Estimates, from a fitted model

# ML-estimated energy gap [electron volts]; ML-estimated formation enthalpy per atom [eV per atom]; ML-estimated bulk modulus [gigapascals]
Ca2.85Sr0.15Sb2: 1.30 -1.14 39.2
Sn₁.₇As₀.₃SbS₂I₃: 1.59 -0.38 19.8
KYbO₂: 4.47 -3.01 90
Zn₀.₇₇Al₀.₂₃O: 3.91 -2.23 143
AgAlGa₄Se₈: 2.20 -0.75 43.8
Si₁.₉₂Ti₀.₀₈Hg₆O₇: 2.43 -1.44 61
Sr0.8Cu0.2ClF: 3.29 -3.17 53
RbBiBr₃: 1.80 -1.22 16.6
Ba(GdS₂)₂: 2.85 -2.40 63
Sm₂TiCuO₆: 1.90 -3.12 158
Tb9AgSe18Cd4: 1.83 -1.65 62
Al₀.₇In₀.₃N: 3.69 -1.14 178
KSc₅S₈: 2.00 -2.12 62
Li₂TeI₆: 1.67 -0.70 15.6
Mg₀.₄₉Ca₀.₅₁O: 6.97 -3.18 129
KRbZrTe₃ (Pnma, no. 62): 1.18 -1.19 16.7
SnTe0.6Se0.4: 0.33 -0.34 43.4
Sr₄Tb₂Ti₂O₁₁: 3.52 -3.51 132
Ca₃GaAs₃: 1.11 -1.10 51
Ga₀.₀₃Fe₁.₉₇PO₅: 1.38 -2.06 144
Li₃GaP₂: 2.23 -0.74 48.7
As₀.₉₇NdOP₀.₀₃Zn: 1.87 -1.96 85
Rb₂SnCl₄I₂: 2.40 -1.46 11.6
Ca₃Si₀.₆₅Ge₀.₃₅O: 0.83 -1.67 67
NaY0.35In0.65S2: 2.98 -1.43 45.4
Cs₄SbAs₃Se₇: 1.60 -0.75 14.3
FeC₂O₄H₂: 3.48 -1.03 25.6
Rb₄GdAgW₂O₁₀: 3.47 -2.30 55
Zn3As1.59P0.41: 0.94 -0.29 67
BeHgSe₂: 1.71 -0.53 67
CsFeF0.5Br2.5: 2.90 -1.57 18.4
Zn₅.₈GaSn₀.₂O₈: 3.10 -1.88 149